Q: What does ML-r2SCAN+rVV10 give for glassy Te43Se57 (remark: a learned potential made the glass)?
A: The formation energy is 0.09 eV/atom.

Task: estimate the ML-r2SCAN+rVV10 result for glassy 48.8Ta2O5·40SiO2·11.2P2O5 (remark: a learned potential made the glass).
Answer: formation energy -2.91 eV/atom